# Learned estimates of DFT results for real and hypothetical materials (not first-principles results)

When Mo in dilute solid solution in Pt is calculated with ML-r²SCAN, the dissolution energy from the elemental solute is -1.81 eV.
We ran ML-r2SCAN with HSE06's shift on amorphous Ta41Mg40Ba19 oxide (remark: a learned potential made the glass; this method failed a lab check) and found that its predicted optical band gap (Tauc) is 5.15 eV.
When AlP/Si$_{0.71875}$Ge$_{0.1875}$Sn$_{0.09375}$ on Si$_{0.25}$Ge$_{0.75}$(001) is calculated with ML-HSE06 with spin–orbit coupling (remark: this method failed a lab check), the conduction band discontinuity ΔE$_c$ (positive if higher in Si$_{0.71875}$Ge$_{0.1875}$Sn$_{0.09375}$) is 0.18 eV.
When the (100) surface of Sr4AlGe3 in Pmm2 is calculated with ML-r²SCAN, the work function φ is 2.68 eV.